Estimates for ideal, clean interfaces

| compound | method | remark | result |
|---|---|---|---|
| bct In (110)/monoclinic MgWO4 (010) stack | estimated r²SCAN+rVV10 | this method failed a lab check: work of separation | work per unit area to separate the interface into two free surfaces 0.31 J m⁻² |
| Ba(110) on B-ended AlB2(0001) (aluminium diboride structure) | estimated r²SCAN+rVV10 | this method has passed no lab check, and failed one on pairs that react | reversible work per unit area to separate the interface into two free surfaces 2.51 J m⁻² |
| P63/mmc Ho(0001) on Pm-3m MgAg(110) | estimated r²SCAN+rVV10 | - | work per unit area to separate the interface into two free surfaces 2.19 J m⁻² |
| Pnma La2TiO5(001) on Fm-3m Li2Te(111) | estimated r²SCAN+rVV10 | - | work per unit area to separate the interface into two free surfaces 1.05 J m⁻² |
| hexagonal LiO (10-12)/TiO2 (110) [P42/mnm] stack | estimated r²SCAN+rVV10 | - | work per unit area to separate the interface into two free surfaces 0.84 J m⁻² |
| Cmcm HfGe2(010) on Pm-3m YAg(100) | estimated r²SCAN+rVV10 | - | work per unit area to separate the interface into two free surfaces 3.64 J m⁻² |
| Pm-3m TaIr3(111) on P4/mmm CoPt(101) | estimated r²SCAN+rVV10 | - | work per unit area to separate the interface into two free surfaces 4.96 J m⁻² |
| CoAl (110)/Mo-ended SrMoO3 (001) | estimated r²SCAN+rVV10 | this method has passed no lab check, and failed one on pairs that react | reversible work per unit area to separate the interface into two free surfaces 2.22 J m⁻² |
| rhombohedral SrCN2 (01-12)/tetragonal Bi2O2Se (103) stack | estimated r²SCAN+rVV10 | - | work per unit area to separate the interface into two free surfaces 0.69 J m⁻² |
| hexagonal Zr3Al3C5 (0001)/cubic MgAg (110) stack | estimated r²SCAN+rVV10 | - | work per unit area to separate the interface into two free surfaces 2.08 J m⁻² |
| cubic AuZn (100)/fcc Cu (100) stack | estimated r²SCAN+rVV10 | - | work per unit area to separate the interface into two free surfaces 2.95 J m⁻² |
| D88 Ti5Si3 (0001)/monoclinic NbSb2 (10-1) stack | estimated r²SCAN+rVV10 | - | work per unit area to separate the interface into two free surfaces 2.34 J m⁻² |
| Cu3Au-type VIr3 (111)/hexagonal PrBr3 (10-10) stack | estimated r²SCAN+rVV10 | this method failed a lab check: work of separation | work per unit area to separate the interface into two free surfaces 0.56 J m⁻² |
| Pnma SrRuO3(010) on Fm-3m Rb2Se(110) | estimated r²SCAN+rVV10 | this method failed a lab check: work of separation | work per unit area to separate the interface into two free surfaces 0.95 J m⁻² |
| cubic Nb3Sn (110)/face-centered cubic Pd (100) stack | estimated r²SCAN+rVV10 | - | work per unit area to separate the interface into two free surfaces 5.12 J m⁻² |
| α-Tl (0001)/hexagonal Ti (10-10) stack | estimated r²SCAN+rVV10 | - | work per unit area to separate the interface into two free surfaces 2.19 J m⁻² |
| Cmcm SrSn(010) on P4/nmm TaMoN(001) | estimated r²SCAN+rVV10 | - | work per unit area to separate the interface into two free surfaces 0.96 J m⁻² |
| L12 TmIn3 (100)/cubic HfC (100) stack | estimated r²SCAN+rVV10 | - | work per unit area to separate the interface into two free surfaces 2.27 J m⁻² |
| MAX-phase Zr2InN (0001)/cubic TbHg (110) stack | estimated r²SCAN+rVV10 | - | work per unit area to separate the interface into two free surfaces 2.81 J m⁻² |
| cubic Ca (100)/C49 ZrSi2 (010) stack | estimated r²SCAN+rVV10 | - | work per unit area to separate the interface into two free surfaces 2.32 J m⁻² |
| orthorhombic Cu2SnTe3 (010)/monoclinic SrSiO3 (100) stack | estimated r²SCAN+rVV10 | this method failed a lab check: work of separation | work per unit area to separate the interface into two free surfaces 0.52 J m⁻² |
| hexagonal Mg (0001)/hexagonal Ru (10-10) stack | estimated r²SCAN+rVV10 | - | work per unit area to separate the interface into two free surfaces 3.38 J m⁻² |
| 1:2 ordered perovskite Ba3MgNb2O9 (11-20)/orthorhombic inverse perovskite Sr3SiO (100) stack | estimated r²SCAN+rVV10 | - | work per unit area to separate the interface into two free surfaces 1.01 J m⁻² |
| α-Ti3AlC2 (0001)/hexagonal Hf (10-10) stack | estimated r²SCAN+rVV10 | - | work per unit area to separate the interface into two free surfaces 3.81 J m⁻² |